To the reader: each result here is what a machine-learned model estimates the named functional would give, not a calculation or measurement. Some random noise has been added.

ML-predicted DFT (r2SCAN) | Nb₃Ge on Si (001) with Zn substituting for Si at the interface (remark: an idealized interface) | segregation energy (best interface site versus semiconductor bulk, negative values favour pile-up) | -1.7 eV
With ML-predicted DFT (r2SCAN), the interfacial dopant segregation energy for one Ag atom in an interstitial position located at the Si (001)/a-Zr₀.₉Al₀.₁O₁.₉₅ boundary (remark: an idealized interface; a learned potential made the glass) is -0.9 eV.
For the best-site segregation energy (interface minus semiconductor interior) of Nb₃Ge (A15) on Si (111) with a single Fe interstitial at the interface (remark: an idealized interface), ML-predicted DFT (r2SCAN) yields -2.68 eV.
Within the ML-predicted DFT (r2SCAN) approximation, the dopant segregation energy for Ga at a site normally held by Si at the ScSi/Si (111) interface (remark: an idealized interface) takes the value -0.9 eV.
For Sc at an interstitial site at the interface of Ge (110) with an overlayer of ZrGe₂ (remark: an idealized interface), we find the ML-predicted DFT (r2SCAN) segregation energy (negative when the best interface site is more stable than a site inside the semiconductor) to be -1.77 eV.
Note that the ML-predicted DFT (r2SCAN) segregation energy per dopant atom for an interstitial Nb atom at the interface of AgZn on Si (111) (remark: an idealized interface) is -1.78 eV.
The entry for substitutional Ge at the boundary between Si (001) and a film of HfGe₂ (remark: an idealized interface) records the ML-predicted DFT (r2SCAN) segregation energy (minimum dopant energy over interface sites minus its energy within the semiconductor) as 0.18 eV.
For the dopant segregation energy for the Yb₃Si₅/Ge (001) interface with the B interstitial (remark: an idealized interface), the ML-predicted DFT (r2SCAN) value is about -1.1 eV.
Turning to an interface between TaIr₃ and Si (110) containing a single Zn interstitial (remark: an idealized interface), the ML-predicted DFT (r2SCAN) interface segregation energy (referenced to the dopant inside the semiconductor, negative if the best interface site attracts it) amounts to about -2.24 eV.
In the case of Sb at a site normally held by Ge at the plane of contact between WSi₂ and Ge (001) (remark: an idealized interface), the best-site segregation energy (interface minus semiconductor interior) from ML-predicted DFT (r2SCAN) is -1.1 eV.
For a system consisting of one Cl atom in an interstitial position at the WSi₂/SiGe (001) interface (remark: an idealized interface), the ML-predicted DFT (r2SCAN) solute segregation energy (energy with the dopant at its preferred interface site less that with it in the semiconductor) is about -3.6 eV.
System: one Sn atom in place of a host Ge atom at the junction of TaNi₂Ga (relaxed from COD 1522471) and Ge (001) (remark: an idealized interface); functional: ML-predicted DFT (r2SCAN); interface segregation energy (lowest-energy interface site minus semiconductor bulk site): 0.1 eV.
In this work, the interfacial dopant segregation energy for interstitial Nb placed at the Ca₅Ge₃ (relaxed from COD 1525750)-on-Si (110) interface (remark: an idealized interface) at the ML-predicted DFT (r2SCAN) level is -1.0 eV.
In ML-predicted DFT (r2SCAN), the segregation energy (energy change on moving the dopant from inside the semiconductor to its most stable interface site) associated with an interface between WSi₂ and SiGe (001) containing an interstitial Cu atom (remark: an idealized interface) is -1.68 eV.
